# A fitted model's guesses for real and hypothetical materials (not first-principles results)

titanium rhodium silicide (TiRh2Si2) in Pmmn by ML-r²SCAN => reflectance (650 nm) 52.4 %